Estimated by a model fitted to DFT

| Compound | Symmetry | System | Functional | Remark | Result |
|---|---|---|---|---|---|
| 2H-WS2 | P63/mmc | Be on W's site next to K on W's site | surrogate HSE06 | shallow levels aren't counted | transition level ε(−1/−2) measured from the VBM 0.82 eV |
| wurtzite gallium nitride | P6$_3$mc | Ca replacing Ga adjacent to La replacing Ga | estimated HSE06 | shallow levels aren't counted | transition level ε(+1/0) measured from the VBM 0.22 eV |
| wurtzite ZnO | P63mc | Si on Zn's site next to interstitial Co | surrogate HSE06 | shallow levels aren't counted | transition level ε(+4/+3) measured from the VBM 0.68 eV |
| 3C-silicon carbide | F$\bar{4}$3m | diffusion of Si-site N via Si vacancies, singly positive | estimated r2SCAN | - | migration barrier 6.79 eV |
| w-aluminum nitride | - | O replacing N adjacent to Sb replacing Al | surrogate HSE06 | shallow levels aren't counted | transition level ε(+1/−1) measured from the VBM 4.44 eV |
| alpha-alumina | R$\bar{3}$c | Fe replacing Al adjacent to interstitial Co | estimated HSE06 | - | binding energy ($\mathrm{Fe_{Al}}^{+1}$ + $\mathrm{Co_{i}}^{+2}$ ⇌ ($\mathrm{Fe_{Al}}$–$\mathrm{Co_{i}}$)$^{+3}$, energy released on pairing) -0.15 eV |
| rutile SnO2 | P42/mnm | Fe on Sn's site next to interstitial N | ML-predicted HSE06 | - | binding energy ($\mathrm{Fe_{Sn}}^{0}$ + $\mathrm{N_{i}}^{0}$ ⇌ ($\mathrm{Fe_{Sn}}$–$\mathrm{N_{i}}$)$^{0}$, energy released on pairing) 0.61 eV |
| CuAu-type In$_{0.5}$Ga$_{0.5}$As | - | W replacing In adjacent to interstitial H, an ordered alloy | estimated HSE06 | - | binding energy ($\mathrm{W_{In}}^{+1}$ + $\mathrm{H_{i}}^{+1}$ + e⁻ ⇌ ($\mathrm{W_{In}}$–$\mathrm{H_{i}}$)$^{+1}$, energy released on pairing) 0.18 eV |
| zinc blende gallium antimonide | F$\bar{4}$3m | diffusion of Ga-site Nb via Ga vacancies, doubly positive | surrogate HSE06 | - | migration barrier 1.88 eV |
| β-Si3N4 | P63/m | C on Si's site next to C on Si's site | ML-predicted HSE06 | - | binding energy (Fermi energy at the valence band edge, energy released on pairing) 0.97 eV |
| diamond cubic Si | Fd-3m | Pd on Si's site next to interstitial F | estimated HSE06 | - | binding energy (Fermi energy at the valence band edge, energy released on pairing) 0.4 eV |
| beta-gallium oxide | - | Si replacing Ga adjacent to Te replacing O | surrogate HSE06 | - | binding energy (neutral pair from neutral constituents, energy released on pairing) -0.17 eV |
| bixbyite In2O3 | Ia-3 | Be on In's site next to Li on In's site | surrogate HSE06 | shallow levels aren't counted | transition level ε(+1/0) measured from the VBM 0.91 eV |
| sphalerite zinc selenide | - | missing Se atom adjacent to interstitial Fe | surrogate HSE06 | shallow levels aren't counted | transition level ε(+1/0) measured down from the CBM 0.81 eV |
| HfZrO4 | Pc | Be on Zr's site next to Ti on Zr's site, an ordered alloy | estimated HSE06 | shallow levels aren't counted | transition level ε(+2/+1) measured down from the CBM 5.05 eV |
| baddeleyite-type hafnium oxide | - | Si replacing O adjacent to interstitial Cr | estimated HSE06 | - | binding energy ($\mathrm{Si_{O}}^{-2}$ + $\mathrm{Cr_{i}}^{-1}$ ⇌ ($\mathrm{Si_{O}}$–$\mathrm{Cr_{i}}$)$^{-3}$, energy released on pairing) 0.44 eV |
| hexagonal germanium dioxide | - | Cd replacing Ge adjacent to Mo replacing Ge | ML-predicted HSE06 | - | binding energy ($\mathrm{Cd_{Ge}}^{-1}$ + $\mathrm{Mo_{Ge}}^{+2}$ ⇌ ($\mathrm{Cd_{Ge}}$–$\mathrm{Mo_{Ge}}$)$^{+1}$, energy released on pairing) 2.08 eV |
| bcc molybdenum | Im$\bar{3}$m | diffusion of Mo-site C via Mo vacancies | ML-estimated r2SCAN | - | migration barrier 1.49 eV |
| h-boron nitride | - | S replacing N adjacent to Sr replacing B | ML-predicted HSE06 | - | binding energy ($\mathrm{S_{N}}^{0}$ + $\mathrm{Sr_{B}}^{-1}$ ⇌ ($\mathrm{S_{N}}$–$\mathrm{Sr_{B}}$)$^{-1}$, energy released on pairing) 2.48 eV |
| monoclinic ZrO2 | P21/c | Mn on Zr's site next to a vacancy of Zr | ML-estimated HSE06 | - | binding energy ($\mathrm{Mn_{Zr}}^{-1}$ + $\mathrm{V_{Zr}}^{-1}$ ⇌ ($\mathrm{Mn_{Zr}}$–$\mathrm{V_{Zr}}$)$^{-2}$, energy released on pairing) 0.67 eV |
| hafnon (hafnium silicate) | - | Mg replacing Hf adjacent to Sc replacing Si | ML-estimated HSE06 | - | binding energy ($\mathrm{Mg_{Hf}}^{-2}$ + $\mathrm{Sc_{Si}}^{-1}$ ⇌ ($\mathrm{Mg_{Hf}}$–$\mathrm{Sc_{Si}}$)$^{-3}$, energy released on pairing) -0.63 eV |
| zinc-blende InP | F-43m | La on In's site next to interstitial Cr | ML-HSE06 | - | binding energy ($\mathrm{La_{In}}^{0}$ + $\mathrm{Cr_{i}}^{+2}$ ⇌ ($\mathrm{La_{In}}$–$\mathrm{Cr_{i}}$)$^{+2}$, energy released on pairing) 0.22 eV |
| MgO | Fm-3m | In on Mg's site next to a vacancy of O | surrogate HSE06 | - | binding energy (neutral pair from neutral constituents, energy released on pairing) 1.44 eV |
| alpha-tin monoxide | P4/nmm | Mg replacing Sn adjacent to interstitial vanadium | ML-HSE06 | - | binding energy (neutral pair from neutral constituents, energy released on pairing) 2.32 eV |